# Estimates from a network trained on simulations for possibly hypothetical materials (not calculations)

ML-HSE06 predicts that the (11-20) surface of Ca4MnO6 (R-3c) (from the bulk band edges) has an ionization potential of 5.24 eV.